ML estimates (not simulated directly).

formula & space group & theory & remark & result \\
\hline
Hg2SnSiP4 & No. 82 & ML-r2SCAN & - & c-axis hole effective mass 0.32 m_0 \\
monoclinic HfS3(001)/rhombohedral RbSmO2(0001) interface & - & ML-r2SCAN+rVV10 & - & interfacial dipole shift 3.10 eV \\
yttrium tantalate & No. 125 & ML-r2SCAN & - & estimated min. direct gap 4.56 eV \\
Sr2LaPdH6 & No. 225 & ML-r2SCAN & - & ρ 4.96 g/cm3 \\
LiUO2(AsO4) & P-1 & ML-r2SCAN shifted to the HSE06 gap & - & constringence 39.0 \\
CaAlB14 & Imma & ML-r2SCAN & - & reflectance at 633 nm 21.3 % \\
LiInUBr6 & P21 & ML-r2SCAN+rVV10 & - & estimated minimum direct band gap with spin-orbit coupling 0.90 eV \\
Ca2Ga7Al12 & No. 147 & ML-r2SCAN & - & atomic volume 18.6 Å³/atom \\
In21Fe3Bi16 & No. 12 & ML-r2SCAN & - & minimum reflectance of the dip 67.0 % \\
Ba10H6Ni2N10O6 & No. 15 & ML-r2SCAN+rVV10 & - & single-crystal elastic constant C66 23.3 GPa \\
Cs6Th3MgCd2S12 & No. 10 & ML-r2SCAN & - & r²SCAN bandgap excluding SOC 2.45 eV \\
MoPd4Cu & No. 47 & ML-r2SCAN & - & cohesive energy Ec including the spin-orbit interaction 4.44 eV/atom \\
Ga0.8125In0.1875As/In0.1875Al0.3125Ga0.5As heterojunction grown on GaAs(001) & - & ML-HSE06 with spin–orbit coupling & - & estimated energy gap of the first layer 1.03 eV \\
Ca2Sc14Bi2P10Se3 & No. 194 & ML-r2SCAN & - & abs. cross section per particle volume (small sphere in water, 700–1350 nm) 9.3 μm²/μm³ \\
MgEr2O4 & No. 91 & ML-r2SCAN with spin–orbit coupling & 4f levels left out & r2SCAN Eg w/ SOC 4.56 eV \\
Mn3Tc & Pnma & ML-r2SCAN & - & F_vib(50 K) 32.4 meV atom⁻¹ \\